Formula, Method, Remark, Result
"PbTiO₃/PbSnO₃, (001) orientation, at the in-plane lattice constant of SrHfO₃", an ML model of a dielectric-dependent hybrid + SOC, this method failed a lab check, conduction band discontinuity ΔE_c (positive if higher in PbSnO₃) 0.24 eV
PbZr0.25Hf0.75O3/KNbO3 on BiInO3(001), an ML model of a dielectric-dependent hybrid + SOC, this method failed a lab check, conduction band discontinuity ΔE_c (positive if higher in KNbO₃) -1.36 eV
"β-(In₀.₁₂₅Ga₀.₈₇₅)₂O₃/β-Al₁.₂₅In₀.₅Ga₀.₂₅O₃, (010) orientation, at the in-plane lattice constant of β-Al₀.₇₅In₀.₅Ga₀.₇₅O₃", an ML model of a dielectric-dependent hybrid + SOC, this method failed a lab check, conduction band discontinuity ΔE_c (positive if higher in β-Al₁.₂₅In₀.₅Ga₀.₂₅O₃) 0.64 eV
β-AlIn0.5Ga0.5O3/β-Y2O3 on β-Ga2O3(−201), an ML model of a dielectric-dependent hybrid + SOC, this method failed a lab check, conduction band discontinuity ΔE_c (positive if higher in β-Y₂O₃) 1.71 eV